Estimates, from a fitted model

CsHoSe3Sr's ML-estimated direct bandgap is 3.34 eV.